Surrogate-model predictions

film of hexagonal TaB₂(101̄1) on hexagonal Ti₂AlC(0001) | ML-r²SCAN+rVV10 | work of separation 4.64 J m⁻²
film of cubic LaH₂(111) on hexagonal Ti₂GaC(0001) | ML-r²SCAN+rVV10 | work of separation 2.2 J m⁻²
P63/mmc Pt2B(10-10) on Cmcm NbB(010) | ML-r²SCAN+rVV10 | work of separation 4.78 J m⁻²
film of hexagonal NiAs(101̄1) on rhombohedral LiPb(101̄1) | ML-r²SCAN+rVV10 | work of separation 1.81 J m⁻²
Pnnm CrB4(101) on P4/nmm NdOCl(001) | ML-r²SCAN+rVV10 (remark: this method failed a lab check: work of separation) | work of separation 0.62 J m⁻²
film of L10 MnPt(101) on wurtzite-derived Mg₂PN₃(100) | ML-r²SCAN+rVV10 (remark: this method failed a lab check: work of separation) | work of separation 1.5 J m⁻²
Mg(0001) deposited on La₂O₃(0001) (A-type sesquioxide structure) | ML-r²SCAN+rVV10 (remark: this method failed a lab check: a work of adhesion's change between two substrates) | work of separation 0.63 J m⁻²
film of B2 TbMg(110) on fcc Rh(110) | ML-r²SCAN+rVV10 | work of separation 4.52 J m⁻²